Properties predicted by machine learning for real and hypothetical materials

Q: What does ML-r2SCAN with HSE06 band edges give for the point defect B_Si in silicon (Si) [Fd-3m] (remark: further charges may be stable)?
A: The transition level above valence band (0/-1) is 0.0 eV.

Q: What does ML-RPBE give for the (102) surface plane of Al3Cu2Ge4C [Pmc2_1]?
A: The adsorption energy of O by RPBE is -0.9 eV.

Q: What does ML-r2SCAN+rVV10 with HSE06 band edges give for the WS2 monolayer/NiSi2 (111) interface (remark: this method failed a lab check)?
A: The electron barrier is 0.7 eV.

Task: estimate the ML-r2SCAN meta-GGA result for LaY2Mg6 [P-62m].
Answer: shear modulus 20 GPa

Q: What does an ML model of the study of adsorption in HSE06 (starting from r2SCAN+rVV10's structures) give for the (210) surface plane of Sb3AuIn3 [Pm-3m]?
A: The adsorption energy of S by HSE06 is -0.2 eV.

Q: What does ML-r2SCAN+rVV10 give for the (001) surface plane of KC2N2I [C2/m]?
A: The ionization energy is 6.8 eV.

Task: estimate the ML-r2SCAN meta-GGA result for the interface between Ru3Sr and amorphous HfO2 (remark: a learned potential made the glass).
Answer: unrelaxed work of separation 2.3 J/m²

Task: estimate the ML-r2SCAN+rVV10 with HSE06 band edges result for Ir (111) on ilmenite-type ZnTiO3 (10−14).
Answer: electron barrier 1.8 eV

Task: estimate the ML-HSE06+D3 result for Cd6(SH)S5Br [Pmc2_1].
Answer: estimated band gap 2.4 eV

Task: estimate the ML-r2SCAN with HSE06 band edges result for interstitial K in K2MoO4 [P1] (remark: further charges may be stable).
Answer: transition level above valence band (+1/0) 4.7 eV

Q: What does ML-r2SCAN meta-GGA give for CaAl2SiO6 [P1]?
A: The electronic permittivity by r2SCAN is 3.0.

Task: estimate the ML-r2SCAN meta-GGA result for BiIn2O3F3 [P2/c] (at 300 kelvin).
Answer: isotopically pure lattice thermal conductivity 3.0 W/(m K)